Rough figures, taken from calculations and perturbed at random

approximate HSE06 predicts that Sn on Ga's site next to a vacancy of Ga in wurtzite GaN has a thermodynamic charge transition level (-1/-2) from the valence band of 1.79 eV.
approximate HSE06 predicts that Ga on In's site next to interstitial F in c-In2O3 (remark: Ga_In–F_i(+1) can rearrange into a lower defect; Ga_In–F_i(+1) is lower with its parts further apart; Ga_In–F_i can rearrange into a lower defect; F_i(+1) can rearrange into a lower defect; F_i can rearrange into a lower defect) has an association energy for Ga_In(0) + F_i(+1) → Ga_In–F_i(+1) of 0.69 eV.
approximate HSE06 gives a nearest-neighbor pair of substitutional B on the Si sublattice and an Al atom occupying a Si site in quartz (SiO2) [P3221] (remark: the host may rearrange around Al_Si–B_Si(+1)) a stabilization energy of the pair in Al_Si(0) + B_Si(+1) → Al_Si–B_Si(+1) of 1.29 eV.
approximate HSE06 predicts that Be on B's site next to a vacancy of As in zinc-blende BAs (remark: Be_B–v_As(-1) can rearrange into a lower defect; Be_B–v_As can rearrange into a lower defect) has a location of ε(0/-1) above the valence band edge of 1.51 eV.
approximate r2SCAN predicts that Zr-site La with an adjacent Zr vacancy in charge state -5 in monoclinic ZrO2 has a migration barrier (along [0 0 1]) of 2.78 eV.
approximate HSE06 predicts that a vacant Hf site adjacent to Ti substituting for Hf in HfO2 [Pca21] (remark: Ti_Hf–v_Hf(-4) may not be converged; Ti_Hf–v_Hf can rearrange into a lower defect; v_Hf(-4) may not be converged; v_Hf can rearrange into a lower defect) has a charge-conserving binding energy for Ti_Hf(0) + v_Hf(-4) → Ti_Hf–v_Hf(-4) of 0.41 eV.
approximate HSE06 gives one Ti atom in place of a host Al atom next to substitutional Ge on the Al site in wurtzite AlN a transition level above valence band (-1/-2) of 5.88 eV.
approximate HSE06 predicts that a complex of Pt substituting for Si and the Se_Si substitutional defect at nearest-neighbour separation in Si-I has a location of ε(+2/+1) above the valence band edge of 0.44 eV.
approximate HSE06 gives a complex of N at a B site and substitutional N on the B sublattice in h-BN a transition level above valence band (+2/+1) of 0.85 eV.
approximate r2SCAN predicts that C migration by the interstitial mechanism in Nb [Im-3m] (bcc) has a rate-limiting migration barrier (in all three dimensions) of 1.15 eV.
approximate r2SCAN gives Si migration by the interstitial mechanism in ZnO [P63mc] (wurtzite, charge +4) a kinetic barrier to long-range diffusion (within the (0 0 1) plane) of 2.63 eV.
approximate r2SCAN gives He_int(0) in rhombohedral YOF a long-range migration barrier (within the (0 0 1) plane) of 1.41 eV.
approximate HSE06 predicts that a complex of one Al atom in place of a host Hf atom and Al occupying one Hf site at nearest-neighbour separation in HfZrO4 [Pc] (an ordered alloy) (remark: the host may rearrange around Al_Hf–Al_Hf(0)) has a E(0/-2) − E_VBM of 1.49 eV.
approximate HSE06 predicts that the Ge_Al-Si_Al complex in α-Al2O3 has a 0/-2 thermodynamic level (from VBM) of 6.37 eV.
approximate HSE06 predicts that S on the P site beside a Mg_In substitution in zinc-blende InP has a pair binding energy (Mg_In(-1) + S_P(+1) → Mg_In–S_P(0)) of 1.01 eV.
approximate HSE06 gives B on the Be sublattice immediately neighbouring Li at a site normally held by Be in wurtzite BeO [P63mc] a location of ε(+1/0) above the valence band edge of 0.4 eV.
approximate HSE06 gives a vacancy of S next to interstitial H in molybdenite (MoS2) [P63/mmc] a (0/-1) level measured from the valence band maximum of 0.5 eV.
approximate HSE06 gives the nearest-neighbour configuration of a single Zn atom replacing Ga and Sn on the Ga sublattice in crystalline InGaZnO4, with Ga and Zn ordered in rows a binding energy (positive if they attract) (Sn_Ga(+1) + Zn_Ga(0) → Sn_Ga–Zn_Ga(+1)) of 0 eV.
approximate HSE06 gives the N_C-F_i pair in 4H-SiC a binding energy (positive if they attract) (Fermi level at mid-gap) of 0.95 eV.
approximate r2SCAN predicts that Ge_Zr–V_Zr pair in ZrN [Fm-3m] (rock-salt) has a migration energy (in all three dimensions) of 3.11 eV.
approximate HSE06 gives Se at a site normally held by As directly beside one H atom in an interstitial position in cubic GaAs a binding energy, neutral complex from neutral partners of 1.23 eV.
approximate r2SCAN predicts that interstitial Br diffusion in LiTaO3 [R3c] (rhombohedral, charge -1) (remark: In r2SCAN another form that isn't compact lies up to 0.5 eV below the one that the barrier counts from; The lowest form's or the saddle's largest moves, in the smaller cell and then in HSE06, add up to over 0.8 Å, so HSE06's value is less sure) has a diffusion barrier (in all three dimensions) of 1.49 eV.
approximate HSE06 predicts that the scandium vacancy paired with a hydrogen atom at an interstitial site in cubic Sc2O3 [Ia-3] has a E_B (neutral) of 4.82 eV.
approximate HSE06 predicts that Cd substituting for Ga directly beside an empty P lattice site in zinc-blende GaP (remark: v_P can rearrange into a lower defect) has a binding energy with pair and constituents neutral of 3.09 eV.
approximate HSE06 gives the nearest-neighbour configuration of a single O vacancy and the V_O defect in hafnon, HfSiO4 a stabilization energy of the pair in v_O(-2) + v_O(-1) → v_O–v_O(-3) of 0.4 eV.
approximate r2SCAN predicts that interstitial Be [+2] in SnO2 [P42/mnm] (rutile) has a diffusion barrier (along [0 0 1]) of 0.75 eV.
approximate HSE06 gives Na at a site normally held by Ca and substitutional La on the Ca site side by side in fluorite CaF2 an energy of the +1/0 transition below the conduction band bottom of 8.26 eV.
approximate r2SCAN predicts that diffusing As interstitials with charge -1 in zinc-blende ZnSe (remark: In r2SCAN, at the highest saddle, a mostly filled level lies 0.18 eV above the host's conduction edge, so with that method's gap the defect may not hold this charge there) has a hopping barrier for long-range diffusion (in all three dimensions) of 0.92 eV.
approximate HSE06 predicts that interstitially diffusing Cl in the -1 charge state in tetragonal SrTiO3 has a diffusion barrier (in all three dimensions) of 1.52 eV.
approximate r2SCAN gives Ni_i(+2) in Ga2O3 [C2/m] (β-phase, unpaired electrons: 2) a migration barrier (along [0 1 0]) of 0.36 eV.
approximate HSE06 gives Hf on Si's site next to a vacancy of N in beta-Si3N4 a binding energy of the +3 complex of 1.3 eV.
approximate HSE06 gives the first-neighbour pair formed by Si on the Y sublattice and an empty Y lattice site in cubic Y2O3 [Ia-3] a fixed-charge binding energy for Si_Y(+1) + v_Y(-3) → Si_Y–v_Y(-2) of 1.1 eV.